ML estimates for known or invented materials (not simulated directly).

Calculations on Mg5Al2 [Cccm] with ML-r²SCAN yield a lightness (L*) of 94. With ML-r²SCAN, we obtain for LaCu2GaP [P4/nmm] a lightness (L*) of 74. With ML-r²SCAN, we obtain for Ac2YRh4Ga3 [P-4m2] a lightness (L*) of 77. Calculations on Zr3Mo4Rh9C12 [Pc] with ML-r²SCAN yield a lightness (L*) of 77. With ML-r²SCAN, we obtain for Al9AsRh [P2/m] a lightness (L*) of 88. Calculations on SrNi2Be3 [Cmcm] with ML-r²SCAN yield a lightness (L*) of 78. Calculations on TaMoSe2S2 [P-6m2] with ML-r2SCAN+rVV10 yield a lightness (L*) of 66. Calculations on Ba3SrZn4 [P4/mmm] with ML-r²SCAN yield a lightness (L*) of 83. With ML-r²SCAN, we obtain for Ti5Mn3Sn5Os2 [Pmc21] a lightness (L*) of 77. Calculations on Rh4Cu2B3 [Amm2] with ML-r²SCAN yield a lightness (L*) of 76. Calculations on Mg2PtGa [P63/mmc] with ML-r²SCAN yield a lightness (L*) of 79. With ML-r²SCAN, we obtain for Sc4PdRh [P2/m] a lightness (L*) of 73. Calculations on Sc2PdPt [Fm-3m] with ML-r²SCAN yield a lightness (L*) of 73. With ML-r²SCAN, we obtain for Rh2PdZn9 [P4/mmm] a lightness (L*) of 79. Calculations on Ho12Zr5Nb3RhAu3 [P4/nmm] with ML-r²SCAN yield a lightness (L*) of 79. Calculations on La4Rh3Cu [Pmm2] with ML-r²SCAN yield a lightness (L*) of 79. Calculations on Pr2Al3Si2 [P-4] with ML-r²SCAN yield a lightness (L*) of 80. Calculations on BaPdRh2 [Cmcm] with ML-r²SCAN yield a lightness (L*) of 79. Calculations on CaCu2Sb2O4Se2 [P4/mbm] with ML-r2SCAN+rVV10 yield a lightness (L*) of 47. With ML-r²SCAN, we obtain for CCrAs [P-62m] a lightness (L*) of 76. Calculations on PtPO4 [I41md] with ML-r²SCAN yield a lightness (L*) of 52. With ML-r²SCAN, we obtain for Sr2CaCu4Ge3 [P-4m2] a lightness (L*) of 75. With ML-r²SCAN, we obtain for Rh2In3 [I-42m] a lightness (L*) of 74. Calculations on BaSrNi10O4 [Immm] with ML-r²SCAN yield a lightness (L*) of 71.